Estimated by a model fitted to DFT

ML-r2SCAN+rVV10 predicts that a Li2Te(110)/cubic CdS(110) stack has a work per unit area to separate the interface into two free surfaces of 0.45 J/m².
ML-r2SCAN+rVV10 gives a hexagonal NbN(10-10)/TbNiSb(100) stack (remark: this method failed a lab check: work of separation) a work per unit area to separate the interface into two free surfaces of 1.94 J/m².